Surrogate-model predictions for materials that may not exist:

With ML-r2SCAN+rVV10, we obtain for SiAs4Se8 [C222] (remark: without LO-TO splitting) a highest optical phonon frequency at Γ of 419 cm^-1. With ML-DFT-r2SCAN, we obtain for orthorhombic Li8As2Po [Immm] (remark: without LO-TO splitting) a highest optical phonon frequency at Γ of 431 cm^-1.